Crystal; Functional; Remark; Estimated band gap energy by the Tauc method [eV]
melt-quenched amorphous Al₀.₆₁Si₀.₂₅Sr₀.₀₈Zr₀.₀₆O₁.₆₁; ML-r²SCAN with HSE06's shift; "a learned potential made the glass; this method failed a lab check"; 5.9